Machine-learning estimates, not calculations

formula & method & remark & work of separation [J m-2] \\
\hline
Nb4N5(001) [I4/m] grown on KCl(100) [Fm-3m] & estimated r2SCAN+rVV10 & this method failed a lab check: work of separation & 0.48 \\
Cu(110) [Fm-3m] grown on As2S3(010) [P21/c] & estimated r2SCAN+rVV10 & this method failed a lab check: work of separation & 1.15 \\
Pnma Ni2Si(001) on Fm-3m Pb(111) & estimated r2SCAN+rVV10 & - & 2.08 \\
Si3Ge(210) [P-4m2] [diamond structure (310)] grown on FeP2(101) [Pnnm] & estimated r2SCAN+rVV10 & - & 2.32 \\